According to ML-r²SCAN, the (11$\bar{2}$0) surface plane of ZnInGaO$_{4}$ (R3m, rhombohedral) (from the bulk band edges) has an IP of 6.21 eV. According to ML-r2SCAN+rVV10, the (110) surface plane of C$_{8}$H$_{10}$BaN$_{2}$O$_{7}$ (C2/c, monoclinic) (from the bulk band edges) has an IP of 6.02 eV. According to ML-HSE, the (10$\bar{1}$) surface plane of Li$_{2}$PdF$_{4}$ (P2$_{1}$/c, monoclinic) (from the bulk band edges) has an IP of 7.28 eV. At the ML-r2SCAN+rVV10 level, the (01$\bar{1}$5) surface plane of Gd$_{3}$BiO$_{6}$ (R$\bar{3}$, rhombohedral) (from the bulk band edges) shows an IP of 4.24 eV. According to ML-r2SCAN+rVV10, the (100) surface plane of C$_{7}$H$_{9}$Cl$_{4}$Hg$_{2}$GeO (P$\bar{1}$, triclinic) (from the bulk band edges) has an IP of 6.66 eV. According to ML-HSE, the (011) surface plane of SrWO$_{4}$ (P2/c, monoclinic) (from the bulk band edges) has an IP of 6.80 eV. At the ML-r2SCAN+rVV10 level, the (010) surface plane of SrZnSnSe$_{4}$ (Ama2, orthorhombic) (from the bulk band edges) shows an IP of 4.72 eV. According to ML-HSE, the (10$\bar{1}$) surface plane of CsNpBS$_{4}$ (P2$_{1}$/m, monoclinic) (from the bulk band edges) has an IP of 5.02 eV. According to ML-r2SCAN+rVV10, the (100) surface plane of MgAl$_{2}$Te$_{2}$S$_{2}$ (C2, monoclinic) (from the bulk band edges) has an IP of 6.69 eV. According to ML-r²SCAN, the (010) surface of Cu2CdSiSeTe3 (Cm) (from the bulk band edges) has an IP of 5.16 eV. At the ML-HSE level, the (021) surface plane of CsMnCl$_{3}$·2H$_{2}$O (P$\bar{1}$, triclinic) (from the bulk band edges) shows an IP of 6.72 eV. According to ML-r²SCAN, the (4-1-32) surface of LiSbS2 (R-3) (from the bulk band edges) has an IP of 5.50 eV. According to ML-r²SCAN, the (11$\bar{2}$0) surface plane of AgCuGa$_{2}$O$_{4}$ (P$\bar{6}$m2, hexagonal) (from the bulk band edges) has an IP of 4.68 eV. At the ML-r²SCAN level, the (010) surface plane of K$_{2}$In$_{2}$SiS$_{6}$ (Cc, monoclinic) (from the bulk band edges) shows an IP of 5.94 eV. At the ML-r²SCAN level, the (311) surface of Pb2BiIn3S8 (C2/m) (from the bulk band edges) shows an IP of 5.58 eV. According to ML-r2SCAN+rVV10, the (311) surface plane of Nd$_{7}$S$_{6}$Br$_{9}$ (P2/c, monoclinic) (from the bulk band edges) (remark: 4f levels left out) has an IP of 6.15 eV. According to ML-r²SCAN, the (105) surface of Ba2Cu2CoO2S2 (I4/mmm) (from the bulk band edges) has an IP of 3.55 eV. At the ML-HSE level, the (10$\bar{2}$) surface plane of LaTa$_{3}$O$_{9}$ (P2$_{1}$/m, monoclinic) (from the bulk band edges) shows an IP of 8.04 eV. At the ML-HSE level, the (10$\bar{1}$) surface plane of C$_{10}$H$_{8}$N$_{8}$Pt (C2/c, monoclinic) (from the bulk band edges) shows an IP of 6.38 eV. According to ML-HSE, the (310) surface plane of SrCu$_{3}$O$_{4}$ (Pm$\bar{3}$n, cubic) (from the bulk band edges) has an IP of 5.36 eV. According to ML-r2SCAN+rVV10, the (001) surface plane of ThSe$_{2}$ (Pnma, orthorhombic) (from the bulk band edges) has an IP of 4.90 eV. At the ML-HSE level, the (10$\bar{1}$0) surface plane of LaZrSbO$_{6}$ (P$\bar{3}$1c, trigonal) (from the bulk band edges) shows an IP of 7.31 eV. According to ML-HSE, the (102) surface plane of AgZn$_{2}$TlSe$_{4}$ (I$\bar{4}$2m, tetragonal) (from the bulk band edges) has an IP of 5.92 eV. According to ML-HSE, the (0001) surface plane of SnSe$_{2}$ (P6$_{3}$/mmc, hexagonal) (from the bulk band edges) has an IP of 6.47 eV. According to ML-r²SCAN, the (110) surface plane of Ba$_{2}$HfSnO$_{6}$ (Fm$\bar{3}$m, cubic) (from the bulk band edges) has an IP of 6.63 eV. At the ML-HSE level, the (100) surface plane of In$_{3}$AlAs$_{4}$ (P$\bar{4}$3m, cubic) (from the bulk band edges) shows an IP of 5.00 eV. At the ML-r²SCAN level, the (10-10) surface of YAgOSe (P-6m2) (from the bulk band edges) shows an IP of 5.38 eV. At the ML-r2SCAN+rVV10 level, the (001) surface plane of Ba$_{2}$Ca$_{2}$Bi$_{2}$S (I4/mmm, tetragonal) (from the bulk band edges) shows an IP of 3.05 eV. At the ML-r²SCAN level, the (010) surface plane of SrIrO$_{4}$ (C2/c, monoclinic) (from the bulk band edges) shows an IP of 4.26 eV. According to ML-HSE, the (001) surface plane of Sr$_{3}$C$_{3}$N$_{2}$O$_{4}$ (P2$_{1}$/m, monoclinic) (from the bulk band edges) has an IP of 5.83 eV. At the ML-HSE level, the (1$\bar{1}$0) surface plane of BaRa$_{3}$Zn$_{2}$P$_{6}$O$_{21}$ (P$\bar{1}$, triclinic) (from the bulk band edges) shows an IP of 7.61 eV. According to ML-HSE, the (010) surface of Na2MnSiO4 (Pc) (from the bulk band edges) has an IP of 5.26 eV.